At the ML-HSE06 + SOC level, ZnO/In0.25Al0.75N on GaN(10−10) (remark: this method failed a lab check) shows a hole barrier from the first layer into the second of 0.28 eV.
At the ML-HSE06 + SOC level, the junction between In$_{0.5625}$Al$_{0.0625}$Ga$_{0.375}$P and Al$_{0.25}$Ga$_{0.75}$As on GaAs(001) (remark: this method failed a lab check) shows a hole barrier from the first layer into the second of -0.34 eV.
At the ML-HSE06 + SOC level, Si0.75Ge0.25/Si0.6875Ge0.3125 on Si(110) (remark: this method failed a lab check) shows a hole barrier from the first layer into the second of -0.07 eV.
At the ML-HSE06 + SOC level, the junction between Al$_{0.1875}$Ga$_{0.8125}$As and Al$_{0.8125}$Ga$_{0.1875}$As$_{0.875}$P$_{0.125}$ on GaAs(001) (remark: this method failed a lab check) shows a hole barrier from the first layer into the second of 0.42 eV.
At the ML-HSE06 + SOC level, Al0.9375Ga0.0625As/In0.375Ga0.625As0.25P0.75 on GaAs(001) (remark: this method failed a lab check) shows a hole barrier from the first layer into the second of -0.22 eV.
At the ML-HSE06 + SOC level, the junction between InAs and Hg$_{0.4375}$Zn$_{0.5625}$S$_{0.4375}$Se$_{0.4375}$Te$_{0.125}$ on ZnTe(001) (remark: this method failed a lab check) shows a hole barrier from the first layer into the second of 0.33 eV.
According to ML-HSE06 + SOC, the junction between Si$_{0.9375}$Ge$_{0.0625}$ and Si$_{0.25}$Ge$_{0.75}$ on Si$_{0.25}$Ge$_{0.75}$(001) (remark: this method failed a lab check) has a hole barrier from the first layer into the second of -0.36 eV.
According to ML-HSE06 + SOC, the junction between CdSe and MgS$_{0.4375}$Te$_{0.5625}$ on ZnTe(001) (remark: this method failed a lab check) has a hole barrier from the first layer into the second of -0.06 eV.